Estimates for ideal, clean interfaces

ML-estimated r2SCAN+rVV10 predicts that hexagonal close-packed Os(0001) grown on cubic K2O(111) (remark: this method failed a lab check: work of separation) has an ideal work of separation (W_sep) of 0.76 J m⁻².